Output of a DFT surrogate for possibly hypothetical materials.

amorphous aluminum strontium oxide (Sr/(Al+Sr) = 0.44) by ML-r2SCAN+rVV10 (remark: a learned potential made the glass) -> mean coordination of the cations 5.14
amorphous silicon phosphorus hafnium oxide (P/(Si+P+Hf) = 0.26, Hf/(Si+P+Hf) = 0.08) by ML-r2SCAN+rVV10 (remark: a learned potential made the glass) -> mean coordination of the cations 4.15
amorphous silicon boron hafnium oxide (B/(Si+B+Hf) = 0.35, Hf/(Si+B+Hf) = 0.06) by ML-r2SCAN+rVV10 (remark: a learned potential made the glass) -> mean coordination of the cations 3.71
amorphous aluminum hafnium tantalum oxide (Hf/(Al+Hf+Ta) = 0.29, Ta/(Al+Hf+Ta) = 0.19) by ML-r2SCAN+rVV10 (remark: a learned potential made the glass) -> mean coordination of the cations 5.39
amorphous tin magnesium zirconium zinc oxide (Mg/(Sn+Mg+Zr+Zn) = 0.23, Zr/(Sn+Mg+Zr+Zn) = 0.2, Zn/(Sn+Mg+Zr+Zn) = 0.07) by ML-r2SCAN+rVV10 (remark: a learned potential made the glass) -> mean coordination of the cations 5.70
amorphous La65Al22Hf13 oxynitride with 83% N by ML-r2SCAN+rVV10 (remark: a learned potential made the glass) -> mean coordination of the cations 5.22
amorphous tantalum scandium titanium oxide (Sc/(Ta+Sc+Ti) = 0.27, Ti/(Ta+Sc+Ti) = 0.24) by ML-r2SCAN+rVV10 (remark: a learned potential made the glass) -> mean coordination of the cations 5.83
amorphous tin hafnium oxide (Sn0.68Hf0.32O2) by ML-r2SCAN+rVV10 (remark: a learned potential made the glass) -> mean coordination of the cations 6.07
a-SiBaON (26.5 at.% Si, 14.9 at.% Ba, 39.8 at.% O and 18.7 at.% N) by ML-r2SCAN+rVV10 (remark: a learned potential made the glass) -> mean coordination of the cations 5.23
amorphous zinc silicon hafnium oxide (Si/(Zn+Si+Hf) = 0.3, Hf/(Zn+Si+Hf) = 0.24) by ML-r2SCAN+rVV10 (remark: a learned potential made the glass) -> mean coordination of the cations 4.64
amorphous silicon magnesium zinc barium oxide (Mg/(Si+Mg+Zn+Ba) = 0.23, Zn/(Si+Mg+Zn+Ba) = 0.17, Ba/(Si+Mg+Zn+Ba) = 0.08) by ML-r2SCAN+rVV10 (remark: a learned potential made the glass) -> mean coordination of the cations 4.50
amorphous La37Si33Hf25Ti5 oxide by ML-r2SCAN+rVV10 (remark: a learned potential made the glass) -> mean coordination of the cations 5.80